Compound; Space group; Method; Imaginary part of the dielectric constant due to interband transitions at 1.25 eV
Sc2CuAg; P4/mmm; ML-r2SCAN; 7.3
tetragonal Fe3Zn2Al10Ta2Se4; I4/mmm, no. 139; ML-r2SCAN; 14.2
tetragonal Au20Pd4Ag2ZnCa5; P4/mbm, no. 127; ML-r2SCAN; 23.3
cubic Bi3SbAs4; Pm-3m, no. 221; ML-r²SCAN+rVV10; 68
tetragonal SnTi2HfC; P4/mmm, no. 123; ML-r2SCAN; 23.0
triclinic Hf4In3Ge2; P-1, no. 2; ML-r2SCAN; 28.8
tetragonal PdNb14Mn; P4/mmm, no. 123; ML-r2SCAN; 40.6
tetragonal In4PtGa15; P4/mmm, no. 123; ML-r2SCAN; 62
rhombohedral Pt2Co5; R-3m, no. 166; ML-r2SCAN; 34.8
orthorhombic Ag7Cr2; Cmcm, no. 63; ML-r2SCAN; 30.0
cubic ZnIrMgY; F-43m, no. 216; ML-r2SCAN; 15.8
tetragonal Cu4HfCa2Si3; P-4m2, no. 115; ML-r2SCAN; 20.3
Sc6P3TeS2; C2/m; ML-r2SCAN; 4.46
tetragonal Tl5ZnS; P4/mmm, no. 123; ML-r2SCAN; 31.2
rhombohedral AuMo3Y8Se3; R-3m, no. 166; ML-r²SCAN+rVV10; 19.5
cubic FeNi4GeRh2; Fm-3m, no. 225; ML-r2SCAN; 36.2
Ba3ZnGa4; Pmmn; ML-r2SCAN; 21.2
hexagonal Cu4AlHfGe2; P6_3/mmc, no. 194; ML-r2SCAN; 28.9
hexagonal Al3Rh2PtSc3; P-62m, no. 189; ML-r2SCAN; 25.5
rhombohedral TaTi3Se8; R-3m, no. 166; ML-r²SCAN+rVV10; 15.3
orthorhombic Pd10Sc24LaSr; Cmmm, no. 65; ML-r2SCAN; 27.9
orthorhombic Ru5Cu4Sc2; Fmmm, no. 69; ML-r2SCAN; 46.2
monoclinic Rh9Pt5Al6Ti; Pm, no. 6; ML-r2SCAN; 35.6
monoclinic Ti2Y2C3; C2/m, no. 12; ML-r2SCAN; 15.0